Surrogate-model predictions for materials that may not exist.

Within ML-r2SCAN+rVV10, amorphous As₃₄Se₃₂Ga₂₉Ti₅ (remark: a learned potential made the glass) is found to have a modulus of elasticity in tension of 43.1 GPa.

Within ML-r2SCAN+rVV10 with HSE06 band edges, a Ho dopant on a Zr site in trigonal zirconium selenide ZrSe₂ (P3̄m1) (remark: further charges may be stable; 4f levels left out) is found to have an acceptor level (-1/0) above Ev of 0.00 eV.